Within ML-r2SCAN, the (001) surface of PbSnO4 (I41/a) is found to have an ionization energy of 7.69 eV.
Within ML-RPBE, the (0001) surface plane of Zr6BP2 (P-62m) is found to have a RPBE ΔE_ads(*N) of -2.84 eV.
amorphous Sn66Ge24Hf10 oxide was studied in ML-r2SCAN+rVV10 (remark: a learned potential made the glass), where its formation energy relative to the pure elements equals -1.90 eV/atom.
Within ML-r2SCAN+rVV10, the antifluorite K2Te(110)/hexagonal BeO(11-20) interface (remark: this method failed a lab check) is found to have a separation work of 0.36 J m-2.
Within ML-r2SCAN+D3, amorphous Se40S60 (remark: a learned potential made the glass) is found to have an energy of formation (E_form) of 0.06 eV/atom.
Ba6Al2O11 (P31m) was studied in ML-r2SCAN, where its predicted E_g equals 3.03 eV.
Within ML-r2SCAN, Hf2TiNb2C4 (Pmma) is found to have a shear modulus of 158 GPa.
Within ML-r2SCAN+rVV10 with HSE06 band edges, a trigonal MgI2(0001)/cubic BaF2(111) junction is found to have a VBO (MgI2 relative to BaF2) of 2.26 eV.
AgSi2AsSe2 (I-4m2) was studied in ML-r2SCAN, where its electronic dielectric permittivity ε_el (r2SCAN meta-GGA) equals 9.0.
Within an ML model of the study of a defect (r2SCAN, against HSE06's band edges, with one trapped carrier's self-interaction removed), Mg on Ta's site in AlTaO4 (Pbcn) (remark: further charges may be stable) is found to have an E_form (mid-gap Fermi level, growth conditions favoring the defect) of 2.21 eV.
the junction between Zn0.9375Mg0.0625O and Ga0.25Al0.75N, pseudomorphic on ZnO(0001) was studied in ML-HSE06 + SOC (remark: this method failed a lab check), where its CBO (Al0.75Ga0.25N relative to Mg0.0625Zn0.9375O) equals 1.14 eV.
the interface between Rh(111) and CaTiO3(100) (orthorhombic perovskite structure) was studied in ML-r2SCAN+rVV10 (remark: this method failed a lab check), where its ideal work of separation (W_sep) equals 1.24 J m-2.